pirquitasite (silver zinc tin sulfide) (I-4), Fe substituting for Sn (Fe_{Sn}); ML-r2SCAN with HSE06 band edges (remark: further charges may be stable); charge-state transition level (0/-) referenced to the VBM: 0.7 eV